These calculated values have been blurred a little, so none is exact

## cubic BN, N monovacancy and one C atom in place of a host B atom on neighbouring sites
approximate HSE06 results
remark: C_B–v_N can rearrange into a lower defect; v_N can rearrange into a lower defect
complex binding energy for total charge 0: 3.44 eV